Rough figures, taken from calculations and perturbed at random.

Based on approximate DFT-HSE06, the binding energy E_b (positive means attraction) for (Mg_Al-Mg_Al)^+ from Mg_Al^0 + Mg_Al^+ for Mg on Al's site next to Mg on Al's site in rhombohedral LaAlO3 (R-3c) (remark: the host may rearrange around Mg_Al–Mg_Al(+1)) is estimated at 0.29 eV.
Approximate r²SCAN (VASP, relaxed, k points: 3) change in n-type Schottky barrier height for the S_Si impurity at film site 8 in wide sample 10 of the Si/a-Ti0.50Si0.50 interface (local coordination 5 Ti + 4 Si): about 0.07 eV.
Approximate DFT-HSE06 puts the binding energy E_b (positive means attraction) for neutral pair from neutral constituents for Ga_Si-F_i in 4H-SiC (#186) at about 2.5 eV.
The approximate DFT-r2SCAN number for the two-dimensional migration barrier ΔE_m in the (0 1 0) plane (upper limit) of diffusion of interstitial B in HfO2 (#29, polar orthorhombic, +3 charge state) is about 1.15 eV.
This section concerns gallium replacing silicon at site 2 (surrounded by 3 Co and 4 Si) in atomic plane 1 of sample 1 of an amorphous Co0.50Si0.50 contact on silicon, whose change in n-type Schottky barrier height in approximate r²SCAN (VASP, relaxed, k points: 4) is about 0.14 eV.
In approximate r²SCAN+rVV10 with HSE06 band edges, the valence band offset of MgTiO3 with respect to HgCdO2 associated with R-3 MgTiO3(10-14) on C2/m HgCdO2(010) is -0.86 eV.
